Values estimated by a neural network for materials that may not exist (not simulated directly).

Task: estimate the ML-HSE06 result for Be3NbGe3N6 [P1].
Answer: estimated energy gap 0.77 eV

Task: estimate the ML-HSE06 result for CaScAgSe2S [C2/c].
Answer: estimated energy gap 1.62 eV

Q: What does ML-HSE06 give for monoclinic YScSm2P4 [P2/m] (remark: 4f levels left out)?
A: The estimated energy gap is 0.00 eV.

Q: What does ML-GW (G₀W₀@r2SCAN) give for tetragonal W2Ir2Li3Ba4O17 [P4/n]?
A: The estimated energy gap is 1.30 eV.

Q: What does ML-HSE06 give for tetragonal Sr5Si3AgF3 [I-42m]?
A: The estimated energy gap is 0.10 eV.

Task: estimate the ML-HSE06 result for Ba7Ra4In4O23 [P21].
Answer: estimated energy gap 3.44 eV

Q: What does ML-HSE06 give for monoclinic C7H13InO2 [C2/m]?
A: The estimated energy gap is 4.99 eV.

Task: estimate the ML-HSE06 result for Ag2BAsTe4 [I-4].
Answer: estimated energy gap 0.78 eV

Q: What does ML-HSE06 give for monoclinic WSn6Se2O15 [C2/m]?
A: The estimated energy gap is 1.70 eV.

Task: estimate the ML-DD-r2SCANH with spin-orbit coupling result for monoclinic CuSmTeS [C2/c] (remark: 4f levels left out).
Answer: estimated energy gap 1.09 eV

Task: estimate the ML-HSE06 result for monoclinic C10H22N4S2 [P2_1/c].
Answer: estimated energy gap 4.97 eV

Q: What does ML-HSE06 give for hexagonal NbGaBa2O6 [P6_3/mmc]?
A: The estimated energy gap is 4.44 eV.